{"compound": "triclinic RaScZn2N3", "space_group": "P1, no. 1", "method": "ML-r2SCAN and r2SCAN+rVV10", "electronic permittivity": 6.9}
{"compound": "cubic Tl6MgBr8", "space_group": "Fm-3m, no. 225", "system": "Cu at an interstitial site (Cu_{i})", "method": "an ML model of the study of a defect (r2SCAN+rVV10, against HSE06's band edges)", "remark": "further charges may be stable", "defect's formation energy in mid-gap, under the growth that favours it [eV]": 1.0}
{"compound": "RaZrO3", "space_group": "I4/mcm", "method": "ML-r2SCAN+rVV10", "formation energy [eV per atom]": -3.6}
{"compound": "YScIrO6", "space_group": "P-31c", "method": "ML-r2SCAN and HSE06", "static dielectric constant": 22}
{"compound": "Zn0.0625Mg0.9375S/In0.6875Al0.3125P on GaAs(001)", "method": "ML-HSE06 + spin-orbit coupling", "remark": "this method failed a lab check", "electron barrier from the first layer into the second [eV]": -0.3}
{"compound": "Tl(0001) in contact with Sr-terminated orthorhombic perovskite-structured SrHfO3(101)", "method": "ML-r2SCAN+rVV10 with HSE06 band edges", "electron barrier [eV]": 2.7}
{"compound": "amorphous Ta0.94Ge0.06O2.47", "method": "ML-r2SCAN+rVV10", "remark": "a learned potential made the glass", "density [g/cm³]": 7.3}
{"compound": "triclinic Cs2AcPu3O12", "space_group": "P-1, no. 2", "method": "ML-r2SCAN+U, with HSE06's ε∞", "static dielectric constant": 13}
{"compound": "LiZn(CO3)(OH)", "space_group": "Pmn21", "system": "Nd on Li's site, in the growth that favours it most", "method": "ML-r2SCAN with HSE06 band edges", "remark": "further charges may be stable", "formation energy with Fermi level in mid gap [eV]": 3.6}
{"compound": "C17H12F12N12", "space_group": "I-4", "system": "(101) surface", "method": "ML-r2SCAN+rVV10", "ionization energy [eV]": 7.0}
{"compound": "orthorhombic GaPMoO7", "space_group": "Pnma, no. 62", "method": "ML-DFT-r2SCAN", "electronic permittivity": 3.2}
{"compound": "Zn2In12HgTe9", "space_group": "C2", "method": "ML-DFT-r2SCAN", "bulk modulus [GPa]": 29}
{"compound": "monoclinic YTaO4 (yttrium tantalate)", "space_group": "C2/c, no. 15", "system": "Ta_Y–Y_Ta double antisite, charge: 0", "method": "ML-DFT-r2SCAN", "energy to exchange two nearby atoms [eV]": 2.6}
{"compound": "Y10Ga20Ni2Ag5Pt3", "space_group": "P21/m", "method": "ML-DFT-r2SCAN", "formation energy [eV per atom]": -0.7}
{"compound": "(10-14)-oriented rhombohedral Hf11Te2C6S2 surface", "space_group": "R3m, no. 160", "method": "ML-DFT-r2SCAN", "surface energy [J/m²]": 1.5}
{"compound": "tetragonal Hf12CoNi3O4", "space_group": "P-42m, no. 111", "method": "ML-DFT-r2SCAN", "plasma frequency [eV]": 2.1}
{"compound": "double-layer Zn2Al2Se5", "method": "ML-r2SCAN+rVV10", "remark": "this method failed a lab check", "work of separation [J/m²]": 0.30}
{"compound": "hexagonal Ni12Zn2Ge7", "space_group": "P-6, no. 174", "method": "ML-DFT-HSE06", "estimated band gap [eV]": 0.0}
{"compound": "V3Ge–Cd2SeTe(110) interface", "method": "ML-r2SCAN with HSE06 band edges", "remark": "this method failed a lab check", "electron barrier [eV]": -0.3}
{"compound": "triclinic La2Fe3CoC3O15", "space_group": "P-1, no. 2", "method": "ML-r2SCAN+U", "remark": "without LO-TO splitting", "highest zone-center phonon [cm⁻¹]": 1410}
{"compound": "TaRh3 on AlGaAs2(001)", "method": "ML-DFT-r2SCAN", "interface energy [J/m²]": 0.7}
{"compound": "orthorhombic LaMnN2", "space_group": "Pmmn, no. 59", "method": "ML-DFT-r2SCAN", "estimated band gap [eV]": 0.1}
{"compound": "monolayer SnSe2 contacted by Fe(110)", "method": "ML-r2SCAN+rVV10", "unrelaxed work of separation [J/m²]": 5.1}
{"compound": "monoclinic Sr5SnS6", "space_group": "C2/m, no. 12", "method": "ML-r2SCAN+rVV10", "remark": "without LO-TO splitting", "highest zone-center phonon [cm⁻¹]": 239}
{"compound": "orthorhombic ScZn3Mo8Ru10", "space_group": "Ibam, no. 72", "method": "ML-DFT-r2SCAN", "formation energy [eV per atom]": -0.1}
{"compound": "Cu(001) in contact with C49-structured HfSi2(101)", "method": "ML-r2SCAN+rVV10", "remark": "this method failed a lab check", "work of separation [J/m²]": 3.1}
{"compound": "Mn2Pt3Pb", "space_group": "P4/nmm", "method": "ML-DFT-r2SCAN", "estimated band gap [eV]": 0.0}
{"compound": "trigonal In2GeTeSe", "space_group": "P3m1, no. 156", "method": "ML-r2SCAN and r2SCAN+rVV10", "static dielectric constant": 13}
{"compound": "orthorhombic NiGe(011) deposited on chalcopyrite AgAlTe2(110), fit 2", "method": "ML-r2SCAN+rVV10 with HSE06 band edges", "remark": "this method failed a lab check", "electron barrier [eV]": 1.1}
{"compound": "YAu–ZnSe(001) interface", "method": "ML-DFT-r2SCAN", "interface energy [J/m²]": -1.1}
{"compound": "K4In2TeS4", "space_group": "Cmc21", "system": "(001) surface", "method": "ML-r2SCAN+rVV10", "surface energy [J/m²]": 0.4}
{"compound": "hexagonal Ta3AlC2(0001) deposited on monoclinic InTaO4(110)", "method": "ML-r2SCAN+rVV10 with HSE06 band edges", "remark": "this method failed a lab check", "electron barrier [eV]": 1.2}